Properties predicted by machine learning for possibly hypothetical materials (not calculations)

With ML-r²SCAN, we obtain for melt-quenched amorphous Mg20.9Si13.4Ta5.1O60.6 (remark: a learned potential made the glass) an estimated gap with tail states of 4.15 eV. Calculations on melt-quenched amorphous Ti18.6Zr10Sr7.1O64.3 with ML-r2SCAN+rVV10 (remark: a learned potential made the glass) yield a dens. of 4.46 g/cm³.